ML-r2SCAN gives Ba3(PS4)(PO4) (P-1) a high-frequency dielectric constant of 3.74.

ML-RPBE gives a (211)-oriented Ce₄Bi₂S surface (I4/mmm) a RPBE-calculated nitrogen adsorption energy ΔE_N* of -2.40 eV.